{"compound": "(ZrO2)0.579(TiO2)0.368(Bi2O3)0.053 glass", "method": "ML-r2SCAN+rVV10", "remark": "a learned potential made the glass", "volumetric mass density [g/cm^3]": 5.41}
{"compound": "amorphous In64Mg27Zn9 oxide", "method": "ML-r2SCAN+rVV10", "remark": "a learned potential made the glass", "volumetric mass density [g/cm^3]": 6.00}
{"compound": "(SiO2)0.72(GeO2)0.204(Al2O3)0.075 glass", "method": "ML-r2SCAN+rVV10", "remark": "a learned potential made the glass", "volumetric mass density [g/cm^3]": 2.56}
{"compound": "Fe65W5B23P7 glass (at.%)", "method": "ML-DFT (r2SCAN)", "remark": "a learned potential made the glass", "volumetric mass density [g/cm^3]": 7.93}
{"compound": "(In2O3)0.808(P2O5)0.115(ZnO)0.077 glass", "method": "ML-r2SCAN+rVV10", "remark": "a learned potential made the glass", "volumetric mass density [g/cm^3]": 6.34}
{"compound": "amorphous C84Al12Nb4 oxide", "method": "ML-r2SCAN+rVV10", "remark": "a learned potential made the glass", "volumetric mass density [g/cm^3]": 2.80}
{"compound": "In2O3–Ga2O3–ZnO glass (54.4 mol% In2O3, 21.1 mol% Ga2O3, 24.6 mol% ZnO)", "method": "ML-r2SCAN+rVV10", "remark": "a learned potential made the glass", "volumetric mass density [g/cm^3]": 6.39}
{"compound": "amorphous La53Al47 oxide", "method": "ML-r2SCAN+rVV10", "remark": "a learned potential made the glass", "volumetric mass density [g/cm^3]": 5.05}
{"compound": "Si0.69Nb0.31O0.9N0.83 glass", "method": "ML-r2SCAN+rVV10", "remark": "a learned potential made the glass", "volumetric mass density [g/cm^3]": 3.59}
{"compound": "(HfO2)0.743(Sc2O3)0.093(SrO)0.164 glass", "method": "ML-r2SCAN+rVV10", "remark": "a learned potential made the glass", "volumetric mass density [g/cm^3]": 7.80}
{"compound": "(SiO2)0.734(Sc2O3)0.266 glass", "method": "ML-r2SCAN+rVV10", "remark": "a learned potential made the glass", "volumetric mass density [g/cm^3]": 2.88}
{"compound": "(GeO2)0.684(Nb2O5)0.316 glass", "method": "ML-r2SCAN+rVV10", "remark": "a learned potential made the glass", "volumetric mass density [g/cm^3]": 3.87}
{"compound": "Si0.57Y0.19B0.15Al0.09O1.15N0.42 glass", "method": "ML-r2SCAN+rVV10", "remark": "a learned potential made the glass", "volumetric mass density [g/cm^3]": 3.13}
{"compound": "Y0.75Lu0.16Ca0.09O1.17N0.19 glass", "method": "ML-r2SCAN+rVV10", "remark": "a learned potential made the glass", "volumetric mass density [g/cm^3]": 5.54}
{"compound": "Fe62Co30B8 glass (at.%)", "method": "ML-DFT (r2SCAN)", "remark": "a learned potential made the glass", "volumetric mass density [g/cm^3]": 7.86}
{"compound": "Ti16Si21Se63 glass (at.%)", "method": "ML-r2SCAN+rVV10", "remark": "a learned potential made the glass", "volumetric mass density [g/cm^3]": 3.65}
{"compound": "(SiO2)0.455(B2O3)0.198(GeO2)0.347 glass", "method": "ML-r2SCAN+rVV10", "remark": "a learned potential made the glass", "volumetric mass density [g/cm^3]": 2.57}
{"compound": "amorphous Te85Nb15 oxide", "method": "ML-r2SCAN+rVV10", "remark": "a learned potential made the glass", "volumetric mass density [g/cm^3]": 5.44}
{"compound": "amorphous Hf62La17Co15Si6 oxide", "method": "ML-r2SCAN+rVV10", "remark": "a learned potential made the glass", "volumetric mass density [g/cm^3]": 8.04}
{"compound": "Hf8Sb30Te62 glass (at.%)", "method": "ML-r2SCAN+rVV10", "remark": "a learned potential made the glass", "volumetric mass density [g/cm^3]": 6.02}
{"compound": "Ge28Si30P42 glass (at.%)", "method": "ML-r2SCAN+rVV10", "remark": "a learned potential made the glass", "volumetric mass density [g/cm^3]": 3.58}
{"compound": "In46Si54 glass (at.%)", "method": "ML-r2SCAN+rVV10", "remark": "a learned potential made the glass", "volumetric mass density [g/cm^3]": 5.23}
{"compound": "Si0.6B0.4O0.59N0.81 glass", "method": "ML-r2SCAN+rVV10", "remark": "a learned potential made the glass", "volumetric mass density [g/cm^3]": 2.46}
{"compound": "amorphous Sn6Se51Te43", "method": "ML-r2SCAN+rVV10", "remark": "a learned potential made the glass", "volumetric mass density [g/cm^3]": 5.11}
{"compound": "La0.4Al0.37Sr0.23O1.19N0.13 glass", "method": "ML-r2SCAN+rVV10", "remark": "a learned potential made the glass", "volumetric mass density [g/cm^3]": 4.90}
{"compound": "amorphous B76Nb13P11 oxide", "method": "ML-r2SCAN+rVV10", "remark": "a learned potential made the glass", "volumetric mass density [g/cm^3]": 2.44}
{"compound": "(Al2O3)0.429(BaO)0.229(HfO2)0.186(SrO)0.157 glass", "method": "ML-r2SCAN+rVV10", "remark": "a learned potential made the glass", "volumetric mass density [g/cm^3]": 4.56}
{"compound": "Al30Ti11P6N53 glass (at.%)", "method": "ML-DFT (r2SCAN)", "remark": "a learned potential made the glass", "volumetric mass density [g/cm^3]": 3.37}
{"compound": "(Ta2O5)0.661(Al2O3)0.174(SiO2)0.165 glass", "method": "ML-r2SCAN+rVV10", "remark": "a learned potential made the glass", "volumetric mass density [g/cm^3]": 6.42}
{"compound": "(In2O3)0.29(ZnO)0.413(WO3)0.297 glass", "method": "ML-r2SCAN+rVV10", "remark": "a learned potential made the glass", "volumetric mass density [g/cm^3]": 6.67}
{"compound": "amorphous Al66Zr24Ti10 oxide", "method": "ML-r2SCAN+rVV10", "remark": "a learned potential made the glass", "volumetric mass density [g/cm^3]": 3.92}
{"compound": "Hf0.69Si0.24Ga0.07O0.79N0.79 glass", "method": "ML-r2SCAN+rVV10", "remark": "a learned potential made the glass", "volumetric mass density [g/cm^3]": 8.22}